{"compound": "crystalline HfWN₂ on top of amorphous alumina, interfacial oxygen 7 nm⁻²", "method": "ML-r2SCAN", "remark": "a learned potential made the glass; this method failed a lab check", "EWF [eV]": 5.10}
{"compound": "C₂₄H₃₂Br₂Cl₄O₆", "space_group": "P1̄", "method": "ML-HSE06", "estimated band-gap energy [eV]": 3.99}
{"compound": "Rh₂YbGe₂", "space_group": "I4/mmm", "method": "ML-PBEsol", "B0 [GPa]": 132}
{"compound": "ScTlPd", "space_group": "P4/mmm", "method": "ML-r2SCAN, quasi-harmonic to first order", "αV/3 at 300 K (r2SCAN) [×10⁻⁶ K⁻¹]": 16.2}